{"compound": "film of Fm-3m LaTe(100) on Pnma CaSnO3(010)", "method": "ML-r²SCAN+rVV10 with HSE06 band edges", "remark": "this method failed a lab check", "electron barrier [eV]": 0.01}
{"compound": "Fm-3m Al(100) on P3221 CO2(01-11)", "method": "ML-r²SCAN+rVV10 with HSE06 band edges", "remark": "this method failed a lab check", "electron barrier [eV]": 2.54}
{"compound": "film of I4/mmm HfH2(101) on Pna2_1 ZnSiN2(010), coincidence cell 2", "method": "ML-r²SCAN+rVV10 with HSE06 band edges", "remark": "this method failed a lab check", "electron barrier [eV]": 2.08}
{"compound": "I4/mmm NbGa3(001) on I41/amd SrCu2O2(100)", "method": "ML-r²SCAN+rVV10 with HSE06 band edges", "remark": "this method failed a lab check", "electron barrier [eV]": 1.30}